At the ML-r2SCAN meta-GGA level, Sr2AlTiS5 (space group No. 36) shows an estimated aV (lowest direct gap) of 0.90 eV.
At the ML-r2SCAN+U level, mullite-type Bi2Fe2Ga2O9 shows an estimated aV (lowest direct gap) of 1.11 eV.
According to ML-r2SCAN meta-GGA, K2Al4O7 (space group No. 2) has an estimated aV (lowest direct gap) of -6.01 eV.
According to ML-r2SCAN meta-GGA, Sr4B2ON4 (space group No. 64) has an estimated aV (lowest direct gap) of -4.14 eV.
According to ML-r2SCAN+U+rVV10, CaPt2(BS3)2 (space group No. 12) has an estimated aV (lowest direct gap) of 2.08 eV.
According to ML-r2SCAN meta-GGA, TlNdSe2O8 (space group No. 126) (remark: 4f levels left out) has an estimated aV (lowest direct gap) of 1.01 eV.
At the ML-r2SCAN meta-GGA level, Zr2TiN4 (space group Pbam) shows an estimated aV (lowest direct gap) of 1.62 eV.
According to ML-r2SCAN+rVV10, Ca3Mg2Cu2Sb4 (space group No. 164) has an estimated aV (lowest direct gap) of -0.29 eV.
According to ML-r2SCAN meta-GGA, Zn2(SO3)(SO4) (space group No. 2) has an estimated aV (lowest direct gap) of -4.41 eV.
At the ML-r2SCAN+rVV10 level, C8H7Co2O6Ge (space group Cc) shows an estimated aV (lowest direct gap) of 0.90 eV.
At the ML-r2SCAN+U level, Sr2NiTeO6 (space group No. 2) shows an estimated aV (lowest direct gap) of -5.01 eV.
At the ML-r2SCAN meta-GGA level, Zn2AlPO6 (space group No. 15) shows an estimated aV (lowest direct gap) of -6.73 eV.
According to ML-r2SCAN+rVV10, ZnNiP2S6 (space group No. 4) has an estimated aV (lowest direct gap) of 0.80 eV.
At the ML-r2SCAN+rVV10 level, AsN (space group No. 8) shows an estimated aV (lowest direct gap) of -0.34 eV.
According to ML-r2SCAN+rVV10, C14H14BeN10 (space group P21/c) has an estimated aV (lowest direct gap) of 0.73 eV.
According to ML-r2SCAN+rVV10, Te5H4PbO4 (space group P41212) has an estimated aV (lowest direct gap) of 2.15 eV.
According to ML-r2SCAN+U, CuGa3O5 (space group No. 12) has an estimated aV (lowest direct gap) of -5.32 eV.
According to ML-r2SCAN+rVV10, CaAu2SiSe4 (space group No. 23) has an estimated aV (lowest direct gap) of 5.75 eV.
At the ML-r2SCAN meta-GGA level, Ge7OsPtPbO20 (space group No. 14) shows an estimated aV (lowest direct gap) of -2.46 eV.
According to ML-r2SCAN+rVV10, S8H9BrF3NTe (space group No. 1) has an estimated aV (lowest direct gap) of 0.61 eV.
At the ML-r2SCAN meta-GGA level, Sr3Al2WO9 (space group P-3m1) shows an estimated aV (lowest direct gap) of 1.17 eV.
According to ML-r2SCAN meta-GGA, PrInCu2Se3S (space group No. 7) (remark: 4f levels left out) has an estimated aV (lowest direct gap) of -3.24 eV.
According to ML-r2SCAN meta-GGA, CaSrY4O8 (space group No. 26) has an estimated aV (lowest direct gap) of 0.58 eV.
According to ML-r2SCAN meta-GGA, BaGeOS (space group No. 57) has an estimated aV (lowest direct gap) of 0.70 eV.
According to ML-r2SCAN meta-GGA, BiInTeSe6 (space group No. 163) has an estimated aV (lowest direct gap) of 1.79 eV.
At the ML-r2SCAN+rVV10 level, Zn2K4Na2F2O6S2 (space group No. 14) shows an estimated aV (lowest direct gap) of -3.60 eV.
At the ML-r2SCAN+rVV10 level, CdC10S2H8Br2 (space group No. 65) shows an estimated aV (lowest direct gap) of 1.18 eV.
According to ML-r2SCAN+rVV10, MgMoWO6 (space group No. 18) has an estimated aV (lowest direct gap) of 0.87 eV.
At the ML-r2SCAN+U level, BaNi(PO4)2 (space group P-3) shows an estimated aV (lowest direct gap) of -1.55 eV.
According to ML-r2SCAN meta-GGA, Sm3FeYS7 (space group No. 14) (remark: 4f levels left out) has an estimated aV (lowest direct gap) of 1.02 eV.
According to ML-r2SCAN meta-GGA, Na9Ga6B3Sb8As4 (space group No. 62) has an estimated aV (lowest direct gap) of -1.15 eV.
At the ML-r2SCAN+U level, Ni7(TeO3)6H2 (space group Cm) shows an estimated aV (lowest direct gap) of 1.95 eV.